## La$_2$RhCu (No. 38)
ML-DFT-r2SCAN results
ΔE$_f$: -0.5 eV/atom

## GaN/a-La$_{0.9}$Zn$_{0.1}$O$_{1.24}$N$_{0.14}$ interface
ML-r²SCAN with hybrid band edges results
remark: a learned potential made the glass; this method failed a lab check
CBO (insulator − the semiconductor): 1.2 eV